In<sub>3</sub>TaNb<sub>4</sub> in No. 139 / ML-DFT-r2SCAN / ε<sub>2</sub>^inter(0.75 eV): 43.3
La2Ga6AgPd in P3m1 / ML-DFT-r2SCAN / ε<sub>2</sub>^inter(0.75 eV): 50.7
Ti3Mn2AlV3Co3 in P4mm / ML-DFT-r2SCAN / ε<sub>2</sub>^inter(0.75 eV): 34.1
TiPdSn in Pnma / ML-DFT-r2SCAN / ε<sub>2</sub>^inter(0.75 eV): 39.7
ordered TiMnSi<sub>1.5</sub>Ge<sub>1.5</sub>Pt in No. 98 / ML-DFT-r2SCAN / ε<sub>2</sub>^inter(0.75 eV): 40.8
NiNb<sub>3</sub>Co<sub>2</sub> in No. 194 / ML-DFT-r2SCAN / ε<sub>2</sub>^inter(0.75 eV): 69
Rh<sub>2</sub>Al<sub>3</sub>Hf<sub>20</sub>C<sub>10</sub> in No. 109 / ML-DFT-r2SCAN / ε<sub>2</sub>^inter(0.75 eV): 38.8
SnPd<sub>2</sub> in No. 139 / ML-DFT-r2SCAN / ε<sub>2</sub>^inter(0.75 eV): 12.9
La<sub>6</sub>Sb<sub>6</sub>PO in No. 6 / ML-r2SCAN+rVV10 / ε<sub>2</sub>^inter(0.75 eV): 8.6
ThNiCu2 in R-3m / ML-DFT-r2SCAN / ε<sub>2</sub>^inter(0.75 eV): 58
Sr3Zn2Ag4 in C2/m / ML-DFT-r2SCAN / ε<sub>2</sub>^inter(0.75 eV): 33.3
Zn14InGa3Ge2 in Pmmn / ML-DFT-r2SCAN / ε<sub>2</sub>^inter(0.75 eV): 108
PdMgTi<sub>2</sub> in No. 123 / ML-DFT-r2SCAN / ε<sub>2</sub>^inter(0.75 eV): 41.8
ordered Y<sub>4</sub>Al<sub>0.125</sub>In<sub>0.875</sub>Ge<sub>4</sub>Ir in No. 36 / ML-DFT-r2SCAN / ε<sub>2</sub>^inter(0.75 eV): 28.5
Zr<sub>2</sub>GaTe<sub>4</sub> in No. 12 / ML-r2SCAN+rVV10 / ε<sub>2</sub>^inter(0.75 eV): 8.9
AuPd<sub>9</sub>Cr<sub>2</sub> in No. 123 / ML-DFT-r2SCAN / ε<sub>2</sub>^inter(0.75 eV): 68
SnMgTe<sub>3</sub> in No. 11 / ML-r2SCAN+rVV10 / ε<sub>2</sub>^inter(0.75 eV): 6.8
Pd<sub>2</sub>Sn<sub>3</sub>Ca<sub>2</sub>Ba<sub>6</sub> in No. 166 / ML-DFT-r2SCAN / ε<sub>2</sub>^inter(0.75 eV): 12.5
IrPd<sub>4</sub>La<sub>2</sub>As<sub>3</sub> in No. 115 / ML-DFT-r2SCAN / ε<sub>2</sub>^inter(0.75 eV): 35.3
CrRhV<sub>2</sub> in No. 38 / ML-DFT-r2SCAN / ε<sub>2</sub>^inter(0.75 eV): 54
Sn<sub>4</sub>PtCo in No. 123 / ML-DFT-r2SCAN / ε<sub>2</sub>^inter(0.75 eV): 27.3
AgPt<sub>4</sub>La<sub>2</sub>Ge<sub>3</sub> in No. 164 / ML-DFT-r2SCAN / ε<sub>2</sub>^inter(0.75 eV): 42.0
Co<sub>5</sub>AlMg<sub>8</sub> in No. 82 / ML-DFT-r2SCAN / ε<sub>2</sub>^inter(0.75 eV): 48.6
LaPtGaN in P4/nmm / ML-DFT-r2SCAN / ε<sub>2</sub>^inter(0.75 eV): 9.0
Mg<sub>3</sub>NaRb<sub>4</sub>F<sub>12</sub> in No. 229 / ML-DFT-r2SCAN / ε<sub>2</sub>^inter(0.75 eV): 0.64
Nb<sub>2</sub>Al<sub>4</sub>Si<sub>2</sub>Sn<sub>15</sub>Ge<sub>4</sub> in No. 156 / ML-DFT-r2SCAN / ε<sub>2</sub>^inter(0.75 eV): 24.7
LaGa6Ni5Ge2 in C2/m / ML-DFT-r2SCAN / ε<sub>2</sub>^inter(0.75 eV): 44.1
Rh<sub>12</sub>Pd<sub>2</sub>Sb<sub>7</sub> in No. 174 / ML-DFT-r2SCAN / ε<sub>2</sub>^inter(0.75 eV): 44.7
Dy4ZnPt in P4/mmm / ML-DFT-r2SCAN / ε<sub>2</sub>^inter(0.75 eV): 41.7
Dy<sub>5</sub>SiS<sub>5</sub> in No. 12 / ML-r2SCAN+rVV10 / ε<sub>2</sub>^inter(0.75 eV): 1.81
Rh<sub>3</sub>Ca<sub>2</sub>Ge<sub>5</sub> in No. 72 / ML-DFT-r2SCAN / ε<sub>2</sub>^inter(0.75 eV): 47.7
ordered YGa<sub>4.5</sub>Al<sub>0.5</sub> in No. 123 / ML-DFT-r2SCAN / ε<sub>2</sub>^inter(0.75 eV): 109